Output of a DFT surrogate for possibly hypothetical materials:

[ML-DFT (r2SCAN)] hexagonal MnP (P-6m2), (30-31) face: surface energy σ = 1.37 J/m²
[ML-DFT (r2SCAN)] hexagonal LiIr2InSi2 (P63/mmc): estimated bandgap = 0.00 eV
[ML-r2SCAN+U] triclinic Rb2Fe2SnSi5O16 (P1): effective mass of a hole (m*h) = 10.8 m_0
[ML-r2SCAN+rVV10] B0.82Al0.18O1.5 glass (remark: a learned potential made the glass): Young's modulus E = 39.8 GPa
[ML-r2SCAN with HSE06's shift] In7Sb18Se75 glass (remark: a learned potential made the glass; this method failed a lab check): estimated Tauc gap = 1.22 eV
[ML-r2SCAN+rVV10 with HSE06 band edges] Sr3As4 (010) covered by NaCl (100): valence band discontinuity ΔEv (positive if higher in NaCl) = -4.20 eV
[ML-DFT (r2SCAN)] triclinic SrSc2Ga4TiO12 (P-1): modulus of rigidity = 54 GPa
[ML-r2SCAN+rVV10] hexagonal CsNb6I11 (P6322): average electron effective mass = 7.4 m_0